Surrogate-model predictions

* SiC in F-43m, N migration by the interstitial mechanism, 3C, charge +3: surrogate HSE06 migration barrier 2.48 eV
* polar orthorhombic HfO2 in Pca21, complex of a Lu substitutional on Hf and the Cu interstitial: estimated HSE06 binding energy (neutral defects, energy released on pairing) 4.91 eV